formula; space group; method; estimated energy band gap [eV]
Cs₂Ba₃Se₃Re₂O₂₀; I4₁/a; ML-hybrid DFT (HSE06); 4.70
C₁₈H₁₅ClN₄O₂; P1̄; ML-G0W0 with spin-orbit coupling; 4.50
TaY₂La₃N₆; C2/m; ML-hybrid DFT (HSE06); 0.00
RaAu2SnS4; I222; ML-hybrid DFT (HSE06); 1.91
Bi₄Se₃S₃; R3m; ML-hybrid DFT (HSE06); 0.90
SnMg₃Te₂F₆; P3̄m1; ML-HSE06+D3; 1.64
TiCaS₃; Amm2; ML-hybrid DFT (HSE06); 0.77
BaTcS₂O₈; P3̄; ML-hybrid DFT (HSE06); 3.71
Ga₁₂Nb₂CaLi₁₀O₂₉; P6₃/mmc; ML-hybrid DFT (HSE06); 4.72
ThLiRbSe₃; P2; ML-hybrid DFT (HSE06); 3.15
SnGe₂Se₃; Pnma; ML-hybrid DFT (HSE06); 1.14
MgCaNa₂F₆; P4/mbm; ML-DD-r2SCANH with spin-orbit coupling; 11.26